In place of calculations or measurements, all entries below give a machine-learned model's estimate of what the named method would yield. Some random noise has been added.

Going by ML-predicted HSE06, the binding energy for one Cl atom in place of a host Ge atom and Te on a host lattice site on neighbouring sites in Ge (Fd-3m) (remark: all defects neutral) should be 1.98 eV.
When the 1NN complex of the Cu adatom with an added O atom on top of the layer in monolayer MoS2 is treated with ML-predicted HSE06, the complex binding energy (sum of the two neutral formation energies minus that of the neutral pair) is 1.29 eV.
The predicted dopant segregation energy (positive if the dopant prefers the semiconductor interior to every interface site) for the Ta_i defect at the interface of Si(001) with an overlayer of Os (hcp) (remark: an idealized interface), using ML-predicted r2SCAN, is -2.7 eV.
In this work, the complex binding energy (sum of the two neutral formation energies minus that of the neutral pair) for the Br-on-O substitution paired with a vacancy on the Sc sublattice at nearest-neighbour distance in Sc2O3 at the ML-predicted HSE06 level is 6.5 eV.
At the ML-predicted r2SCAN level, the segregation energy (dopant energy at the best interface site minus that inside the semiconductor) for Ge substituting for Si at an interface site in the Nb (bcc)/Si(001) stack (remark: an idealized interface) is 0.1 eV.
Applied to the Al(111)-on-AlF3(01-12) (rhombohedral trifluoride structure) interface carrying an amount of Si equivalent to 0.35 ML (remark: this method failed a lab check: a work of adhesion's change between two substrates), ML-predicted r2SCAN+rVV10 gives the relaxed work of adhesion as 0.76 J/m2.
Evaluating the interfacial segregation energy for an interstitial Mn atom at the plane of contact between NbB and Si(111) (remark: an idealized interface) with ML-predicted r2SCAN gives about -1.8 eV.
When a pair of adjacent defects in Hf0.5Zr0.5O2 in hafnia's polar orthorhombic form, with Hf and Zr in alternate (001) planes comprising a vacancy on the Zr sublattice and a single Au atom replacing Zr is treated with ML-predicted HSE06, the association energy (energy released on pairing, with all species neutral) is 0.7 eV.
For the pair stabilization energy (energy saved by combining two neutral defects into a neutral complex) for monolayer WS2 with one Cl atom adsorbed on the sheet sitting right next to Se occupying one S site, the ML-predicted HSE06 value is 0.4 eV.
Checked the ML-predicted r2SCAN segregation energy (minimum dopant energy over interface sites minus its energy within the semiconductor) for a single Ta interstitial at the junction of Cr and SiGe(110) (remark: an idealized interface) and got about -3.45 eV.
For Ti at an interstitial site trapped by a vacancy with four Al on neighbouring lattice sites in Ge (Fd-3m) (remark: all defects neutral), ML-predicted HSE06 gives the interstitial trapping energy as 2.08 eV.
